monoclinic AcIn3S6 (#11); ML-r²SCAN+rVV10, quasi-harmonic to first order; average linear CTE at 300 K (r2SCAN) 11.2 10⁻⁶/K
orthorhombic Sc2Cu2O5 (#62); ML-r2SCAN (remark: without LO-TO splitting); highest optical phonon frequency at Γ 677 cm^-1
(10-10)-oriented hexagonal YCuO2 surface (#194), from the bulk band edges; ML-HSE06; ionisation energy 5.73 eV
Cr (Im-3m), dilute Pt solute; ML-r2SCAN; solution energy referenced to the solute's elemental chemical potential -0.20 eV
(100)-oriented orthorhombic La2Sn2Ti3O10 surface (#64); ML-r2SCAN; ionisation energy 4.27 eV
amorphous zirconium lanthanum titanium oxide (Zr0.68La0.19Ti0.13O1.905); ML-r²SCAN+rVV10 (remark: a learned potential made the glass); modulus of elasticity in tension 123 GPa
a-ZrO2 with a Hf3Ir overlayer; ML-r2SCAN (remark: a learned potential made the glass); unrelaxed interfacial separation energy per unit area 4.26 J/m^2
(11-1)-oriented triclinic Li3MoO4 surface (#2); ML-r2SCAN; surface energy 0.72 J/m^2
GaSe(0001) [P63/mmc]/PbTiO3(100) [P4mm]; ML-r²SCAN+rVV10 (remark: this method failed a lab check); interface separation energy 0.38 J/m^2
rhombohedral MgTl5V2Br13 (#146); ML-r²SCAN+U+rVV10; effective mass of a hole (m*_h) 4.7 m₀
amorphous silicon magnesium oxide (Si0.52Mg0.48O1.52); ML-r2SCAN (remark: a learned potential made the glass); predicted energy gap including band tails 4.27 eV
triclinic La2W2O9 (#2), W-site Nb (Nb_{W}); ML-HSE06 (remark: further charges may be stable); (+1/0) level relative to the valence band maximum 0.72 eV
α-In2Se3 monolayer (tetrahedral In down) in contact with As(0001); ML-r²SCAN+rVV10 with HSE06 band edges (remark: this method failed a lab check); barrier height Φ_Bn 0.57 eV
Sr2NpO4 (Pbam); ML-r2SCAN; shear modulus G 51 GPa
a-S-Te-Ta-Ge (24 at.% Te, 16 at.% Ta and 10 at.% Ge, balance S); ML-r²SCAN+rVV10 (remark: a learned potential made the glass); modulus of elasticity in tension 25.3 GPa
(10-10)-oriented hexagonal HfReSi surface (#189); an ML model of the study of adsorption in HSE06+D4 (starting from r²SCAN+rVV10's structures); HSE06-D4 adsorption energy of CO -3.05 eV